formula & space group & method & refractive index at 589 nm \\
\hline
C8H20Br4N2Pb & P2_1/c, no. 14 & ML-r2SCAN+rVV10 shifted to the HSE06 gap & 1.91 \\